Crystal	Space group	Case	Functional	Remark	Transition level above valence band (+1/0) [eV]
CdSiAs2	I-42d	As on Si's site	ML-r2SCAN+rVV10 with HSE06 band edges	further charges may be stable	1.05
triclinic Ge3H4BN2Cl3	No. 2	Se(Cl)	ML-HSE06	further charges may be stable	0.94
Ac2Zr2O7	P-1	interstitial O	ML-r2SCAN with HSE06 band edges	further charges may be stable	0.88
trigonal AgBiZnF6	No. 163	v(F)	ML-HSE06	further charges may be stable	2.73